Predictions of a model fitted to DFT for real and hypothetical materials:

With ML-r2SCAN meta-GGA, we obtain for a Mn3Mo2O12Y2Zn(131) slab (Fdd2) (from the bulk band edges) an ionisation energy of 4.71 eV. With ML-r2SCAN+rVV10, we obtain for a BaBiISr(01-18) slab (R3m) (from the bulk band edges) an ionisation energy of 3.63 eV. Calculations on the (001) surface of CuSi2BAs4 (I-42m) (from the bulk band edges) with ML-r2SCAN meta-GGA yield an ionisation energy of 4.74 eV. With ML-HSE06 hybrid DFT, we obtain for a CuHfNaS3(11-20) slab (P63mc) (from the bulk band edges) an ionisation energy of 5.13 eV. With ML-r2SCAN meta-GGA, we obtain for an O18TeW5(0001) slab (P-3) (from the bulk band edges) an ionisation energy of 9.16 eV. Calculations on the (001) surface of RbAuTe (Pmma) (from the bulk band edges) with ML-HSE06 hybrid DFT yield an ionisation energy of 4.13 eV. Calculations on a C2DyKO6(11-1) slab (C2/c) (from the bulk band edges) with ML-HSE06 hybrid DFT (remark: 4f levels left out) yield an ionisation energy of 7.72 eV. Calculations on an AlO5TiY(110) slab (Pbam) (from the bulk band edges) with ML-r2SCAN meta-GGA yield an ionisation energy of 6.80 eV. With ML-r2SCAN+rVV10, we obtain for an As4Ba4Zr(100) slab (P42/nmc) (from the bulk band edges) an ionisation energy of 3.23 eV. Calculations on the (001) surface of Ca2SiO4 (Imma) (from the bulk band edges) with ML-HSE06 hybrid DFT yield an ionisation energy of 6.51 eV. With ML-r2SCAN meta-GGA, we obtain for an AgAsNa2(001) slab (Cmcm) (from the bulk band edges) an ionisation energy of 3.56 eV. With ML-HSE06 hybrid DFT, we obtain for a EuN2O2Si2(31-2) slab (P1) (from the bulk band edges) an ionisation energy of 4.27 eV.